Machine-learning estimates, not calculations

| Formula | Space group | System | Theory | Remark | Result |
|---|---|---|---|---|---|
| α-Al2O3 | - | Li-on-Al substitution adjacent to a Co interstitial | ML-predicted HSE06 hybrid DFT | - | E_bind ((Li(Al)-Co(i))⁰ from Li(Al)²⁻ + Co(i)²⁺, positive means attraction) 2.52 eV |
| monoclinic HfO2 | - | Lu-on-Hf substitution adjacent to a Hf vacancy | ML-predicted HSE06 hybrid DFT | - | E_bind ((Lu(Hf)-V(Hf))⁵⁻ from Lu(Hf)¹⁻ + V(Hf)⁴⁻, positive means attraction) -0.67 eV |
| monoclinic ZrO2 | P21/c | Ba-on-Zr substitution adjacent to a H interstitial | surrogate HSE06 hybrid DFT | - | E_bind ((Ba(Zr)-H(i))³⁻ from Ba(Zr)²⁻ + H(i)¹⁻, positive means attraction) 0.13 eV |
| 2H-AlN | - | Cl-on-N substitution adjacent to a Sn-on-Al substitution | ML-estimated HSE06 hybrid DFT | shallow levels aren't counted | (1+/0) level relative to the valence band maximum 5.03 eV |
| orthorhombic YF3 | Pnma | interstitial Br (Br(i)) diffusion, charge state -1 | ML-estimated HSE06 hybrid DFT | - | migration barrier 0.82 eV |
| 4H-SiC | P63mc | Pd-on-C substitution adjacent to a Fe interstitial | ML-estimated HSE06 hybrid DFT | - | E_bind ((Pd(C)-Fe(i))²⁺ from Pd(C)¹⁺ + Fe(i)¹⁺, positive means attraction) 0.64 eV |
| molybdenite (MoS2) | P63/mmc | W-on-Mo substitution adjacent to a Be interstitial | ML-HSE06 hybrid DFT | shallow levels aren't counted | (1+/0) level relative to the valence band maximum 1.14 eV |
| zincite (ZnO) | - | Be-on-Zn substitution adjacent to a N-on-O substitution | ML-estimated HSE06 hybrid DFT | - | E_bind ((Be(Zn)-N(O))⁴⁺ from Be(Zn)¹⁺ + N(O)³⁺, positive means attraction) 1.03 eV |
| wurtzite GaN | - | B-on-Ga substitution adjacent to a W-on-Ga substitution | estimated HSE06 hybrid DFT | - | E_bind ((B(Ga)-W(Ga))²⁺ from B(Ga)⁰ + W(Ga)²⁺, positive means attraction) 0.28 eV |
| anatase (TiO2) | - | Ge-on-Ti substitution adjacent to a Mn-on-Ti substitution | surrogate HSE06 hybrid DFT | - | E_bind ((Ge(Ti)-Mn(Ti))³⁺ from Ge(Ti)⁰ + Mn(Ti)³⁺, positive means attraction) 0.06 eV |
| β-Ga2O3 | C2/m | interstitial Pd (Pd(i)) diffusion, charge state +2 | estimated r2SCAN meta-GGA | - | migration barrier 0.89 eV |
| bixbyite In2O3 | Ia-3 | Be-on-In substitution adjacent to a Be-on-In substitution | ML-predicted HSE06 hybrid DFT | - | E_bind ((Be(In)-Be(In))¹⁺ from Be(In)⁰ + Be(In)¹⁺, positive means attraction) 1.13 eV |
| diamond cubic Si | Fd-3m | Cu interstitial adjacent to interstitial Si | ML-predicted HSE06 hybrid DFT | - | E_bind ((Cu(i)-Si(i))⁰ from Cu(i)⁰ + Si(i)⁰, positive means attraction) 1.43 eV |
| B1 N1 | F-43m | Cl-on-N substitution adjacent to a Hf-on-B substitution | estimated HSE06 hybrid DFT | shallow levels aren't counted | (0/1−) level relative to the valence band maximum 5.44 eV |
| HfZrO4 | Pc | Re on Hf's site next to a vacancy of Zr, an ordered alloy | estimated HSE06 hybrid DFT | shallow levels aren't counted | (1+/1−) level's depth below the conduction band minimum 4.26 eV |
| α-quartz SiO2 | P3221 | Ga on Si's site next to Nb on Si's site | estimated HSE06 hybrid DFT | - | E_bind ((Ga(Si)-Nb(Si))¹⁻ from Ga(Si)¹⁻ + Nb(Si)⁰, positive means attraction) 0.11 eV |
| hexagonal La2O3 | P-3m1 | Ga on O's site next to interstitial O | ML-predicted HSE06 hybrid DFT | shallow levels aren't counted | (1+/1−) level relative to the valence band maximum 3.25 eV |